formula, functional, φ_Bn [eV]
interface between Fe(110) and LaOBr(001), ML-r2SCAN+rVV10 with HSE06 band edges, 1.29
Re(0001) on NaCl(110) (rock salt structure), ML-r2SCAN+rVV10 with HSE06 band edges, 2.49
Pt3Sn(111) on SiC(110) (zinc blende structure), ML-r2SCAN+rVV10 with HSE06 band edges, 0.87
interface between La(001) and zinc blende-type BN(110), ML-r2SCAN+rVV10 with HSE06 band edges, 2.56
Nb(110) on YAlO3(100) (orthorhombic perovskite structure), ML-r2SCAN+rVV10 with HSE06 band edges, 2.66
interface between CuZn(110) and Si-terminated La2SiO5(010), ML-r2SCAN+rVV10 with HSE06 band edges, 2.31
interface between Nb(110) and WO3(−101), ML-r2SCAN+rVV10 with HSE06 band edges, -0.11
interface between K(110) and SrHfO3(001), ML-r2SCAN+rVV10 with HSE06 band edges, 1.01
interface between NiAl(110) and Li2O(110), ML-r2SCAN+rVV10 with HSE06 band edges, 3.27
interface between Pt(111) and Ti-terminated CaTiO3(010), ML-r2SCAN+rVV10 with HSE06 band edges, 1.11
Rh(111) on ZrSiO4(100) (zircon structure), ML-r2SCAN+rVV10 with HSE06 band edges, 2.47
interface between TiN(001) and TeO2(101), ML-r2SCAN+rVV10 with HSE06 band edges, 1.33
TiN(001) on ZrO2(001) (tetragonal zirconia structure), ML-r2SCAN+rVV10 with HSE06 band edges, 0.86
interface between Ag(001) and MgAl2O4(001), ML-r2SCAN+rVV10 with HSE06 band edges, 3.04
interface between Mo(110) and KBr(001), ML-r2SCAN+rVV10 with HSE06 band edges, 1.59
Pd(111) on V2O5(001) (shcherbinaite structure), ML-r2SCAN+rVV10 with HSE06 band edges, 0.54
interface between Ag(111) and Y2Si2O7(110), ML-r2SCAN+rVV10 with HSE06 band edges, 2.71
interface between Al3Sc(111) and KBr(110), ML-r2SCAN+rVV10 with HSE06 band edges, 2.11
Ga(010) on LiGaO2(010) (β-NaFeO2 structure), ML-r2SCAN+rVV10 with HSE06 band edges, 1.36
interface between Ni(111) and LiTaO3(11−20), ML-r2SCAN+rVV10 with HSE06 band edges, 1.56
interface between Ti(0001) and ZnF2(110), ML-r2SCAN+rVV10 with HSE06 band edges, 1.13
interface between Ga(010) and LiNbO3(11−20), ML-r2SCAN+rVV10 with HSE06 band edges, 0.65
interface between Tl(0001) and rutile-type GeO2(101), ML-r2SCAN+rVV10 with HSE06 band edges, 0.52
interface between CoAl(110) and LaOCl(001), ML-r2SCAN+rVV10 with HSE06 band edges, 1.97
interface between Sb(0001) and HfGeO4(001), ML-r2SCAN+rVV10 with HSE06 band edges, 1.89
interface between RuAl(110) and NaTaO3(120), ML-r2SCAN+rVV10 with HSE06 band edges, 0.32
interface between Au(001) and BaF2(111), ML-r2SCAN+rVV10 with HSE06 band edges, 4.36
interface between Pd(001) and BaO-terminated BaTiO3(001), ML-r2SCAN+rVV10 with HSE06 band edges, 1.83
interface between W(110) and Ta3N5(011), ML-r2SCAN+rVV10 with HSE06 band edges, 0.26
interface between CuZn(110) and ZnF2(110), ML-r2SCAN+rVV10 with HSE06 band edges, 1.33
interface between Os(0001) and LiGaO2(010), ML-r2SCAN+rVV10 with HSE06 band edges, 1.70
interface between NiAl(110) and corundum-type In2O3(11−20), ML-r2SCAN+rVV10 with HSE06 band edges, -0.62